Properties predicted by machine learning for known or invented materials (not simulated directly):

Zr<sub>9</sub>In<sub>4</sub> in I4/m; ML-r2SCAN; shear elastic modulus 38 GPa
GeCO<sub>3</sub> in R-3c, at 300 K; ML-r²SCAN+U; k<sub>L</sub> (no isotope scattering) 2.2 W/m·K
Au(001)/rhombohedral trifluoride-structured AlF<sub>3</sub>(11−20) interface; ML-r²SCAN+rVV10 with HSE06 band edges; n-type barrier height 2.0 eV
CaGdFeTiO<sub>6</sub> in R3; ML-HSE06, on the structure from r²SCAN+U; electronic part of the relative permittivity (ε<sub>el</sub>) 4.9
YNi–BeTe(110) interface; ML-r²SCAN with HSE06 band edges (remark: this method failed a lab check); n-type barrier height 1.2 eV
Au(001) on B-ended VB2(0001) (aluminium diboride structure); ML-r²SCAN+rVV10 (remark: this method failed a lab check); work of separation 2.5 J m-2
Ti3Ga on β-Ga2O3(100); ML-r2SCAN; interface energy -2.7 J m-2
ScCrO<sub>3</sub> (scandium chromite) in P-1; ML-HSE06; estimated bandgap 4.4 eV
non-crystalline 45ZnO-29WO<sub>3</sub>-26GeO<sub>2</sub> (mol%); ML-r2SCAN (remark: a learned potential made the glass); ε(0) 10
Nb<sub>2</sub>CS<sub>2</sub>/monolayer MoSSe (S side down) contact; ML-r²SCAN+rVV10; rigid work of separation 0.3 J m-2
BaCaAgZn in F-43m; ML-r2SCAN; E<sub>f</sub> -0.2 eV per atom
PtSn<sub>4</sub>–GaP(001) interface; ML-r2SCAN; interface energy 0.8 J m-2
wurtzite-derived Mg<sub>2</sub>PN<sub>3</sub>, magnesium-on-phosphorus antisite; ML-HSE06 (remark: further charges may be stable); E(0/1-) - E<sub>VBM</sub> 1.1 eV
Mn6BiO8 in Fm-3m, (111) surface; an ML model of the study of adsorption in HSE06+D4 (starting from r²SCAN's structures); energy of adsorption of hydrogen from D4-corrected HSE06 -0.7 eV
amorphous SiO<sub>2</sub>/HfO<sub>2</sub> with a mixed-oxide dipole layer (50% Pb, 50% Ti); ML-r2SCAN (remark: a learned potential made the glass; this method failed a lab check; the HfO2 is largely crystalline); ΔV<sub>T</sub> -0.49 V
kesterite AgCuZnSnS<sub>4</sub>; ML-r²SCAN+rVV10; incompressibility 74 GPa
MgSn<sub>27</sub>Ge<sub>26</sub> in Pm-3m; ML-r2SCAN; incompressibility 53 GPa
ScGa<sub>3</sub>–α-Ga<sub>2</sub>O<sub>3</sub>(0001) interface; ML-r2SCAN; interface energy -1.8 J m-2
CsTa3SnSb4 in P6/mmm; ML-HSE06; estimated bandgap 0.0 eV
Ba<sub>3</sub>ZnO<sub>4</sub>(110) surface in Pmc2<sub>1</sub>, from the bulk band edges; ML-r²SCAN+U; ionization potential 3.2 eV
cubic CoAl(110)/cubic SrN<sub>2</sub>O<sub>6</sub>(110) junction, fit 2; ML-r²SCAN+rVV10 (remark: this method failed a lab check); work of separation 1.0 J m-2
In<sub>2</sub>ThCl<sub>6</sub> in P2<sub>1</sub>/c; ML-r²SCAN+rVV10; incompressibility 15 GPa
TaN(110)/monolayer SnSe<sub>2</sub> contact; ML-r²SCAN+rVV10; rigid work of separation 5.5 J m-2
CsZnTeF in P-6m2; ML-HSE06; estimated bandgap 2.7 eV